Learned estimates of DFT results for known or invented materials:

With ML-r2SCAN+rVV10, we obtain for cesium gallium bromide (CsGaBr4) (I-4) a m_h of 4 m₀.

Calculations on YSe (100) (Fm-3m)/SmRh (110) (Pm-3m), coincidence cell 2 with ML-r2SCAN+rVV10 (remark: this method failed a lab check) yield a W_sep of 1.5 J/m2.

Calculations on Fm-3m PrN(100) on R3m ZrCl2(0001), fit 2 with ML-r2SCAN+rVV10 with HSE06 band edges (remark: 4f levels left out) yield a valence band offset ΔE_v (positive if lower in the substrate) of 0.5 eV.

Calculations on a-TiO2–SiO2–Y2O3 (58 mol% TiO2, 38.3 mol% SiO2, 3.6 mol% Y2O3) with ML-r²SCAN (remark: a learned potential made the glass) yield a form. energy of -3.0 eV/atom.